These calculated values have been blurred a little, so none is exact.

The predicted migration barrier (in all three dimensions) for diffusion of Rh-site Cr via Rh vacancies in elemental rhodium, using approximate DFT-r2SCAN, is 1.69 eV.
At the approximate DFT-r2SCAN level, the migration barrier (in all three dimensions) for interstitial H (H_i) diffusion in copper is 0.70 eV.
As for interstitial Si (Si_i) diffusion in germanium (q = 0), the migration barrier (in all three dimensions) with approximate DFT-HSE06 comes out at about 0.89 eV.
Approximate DFT-HSE06 predicts the migration barrier (in all three dimensions) for interstitial Zr (Zr_i) diffusion in zinc monoselenide (q = +2, unpaired electrons: 2) (remark: The search reached its limit of time before it had tried every likely hop, so a lower path is likelier than usual; If the spin changes on the way, to 0 unpaired electrons, the barrier in r2SCAN could be as low as 0.74 eV; If the spin changes on the way, to 0 unpaired electrons, the barrier in HSE06 could be as low as 0.90 eV) to be about 1.93 eV.
Note on Ag migration by the interstitial mechanism in TiO2 (P42/mnm, rutile, charge +1): migration barrier (along [0 0 1]) with approximate DFT-HSE06 is about 0.71 eV.
Q: What is the approximate DFT-HSE06 migration barrier (in all three dimensions) for Ge migration by the interstitial mechanism in AlAs (F-43m, zinc-blende, charge 0)? A: about 0.61 eV.
At the approximate DFT-r2SCAN level, the migration barrier (within the (0 0 1) plane) for F migration by the vacancy mechanism in GaN (P63mc, wurtzite, on N's site, paired with a vacancy of N, charge +3) (remark: The guest and the vacancy have formal charges of one sign, so they may repel, and be kept together only by the definition) is 3.64 eV.
What does approximate DFT-r2SCAN give for the migration barrier (in all three dimensions) of diffusion of Ru-site Ge via Ru vacancies in elemental ruthenium? 2.22 eV.
What does approximate DFT-r2SCAN give for the migration barrier (in all three dimensions) of diffusion of Ti-site Re via Ti vacancies in titanium(III) nitride? 3.82 eV.
Entry for interstitial C (C_i) diffusion in metallic silver: approximate DFT-r2SCAN migration barrier (in all three dimensions) = about 1.3 eV.
For the migration barrier (along [0 0 1]) for interstitial H (H_i) diffusion in β-trisilicon tetranitride (P63/m, q = +1), the approximate DFT-r2SCAN value is 1.34 eV.
We consider interstitial In (In_i) diffusion in wurtzite beryllium monoxide (P63mc, q = +1), for which the approximate DFT-HSE06 migration barrier (in all three dimensions) is about 2.50 eV.
